Surrogate-model predictions

ML-predicted HSE06 run on sinoite (disilicon dinitride oxide), complex of Sn at the Si position and K in an interstitial position finished: binding energy (positive if they attract) (between neutral defects) = 1.92 eV
surrogate HSE06 run on alpha-alumina, complex of Al on the O site and Na at the Al position finished: binding energy (positive if they attract) (Fermi level at the conduction band's bottom) = -0.66 eV
ML-HSE06 run on ZB gallium arsenide, complex of Mn at the Ga position and Te at the As position finished: binding energy (positive if they attract) (Mn_Ga(0) + Te_As(+1) → Mn_Ga–Te_As(+1)) = 0.34 eV
ML-HSE06 run on monoclinic HfO2 (P21/c), Ba on Hf's site next to Na on Hf's site finished: binding energy (positive if they attract) (Ba_Hf(-2) + Na_Hf(-1) → Ba_Hf–Na_Hf(-3)) = 1.32 eV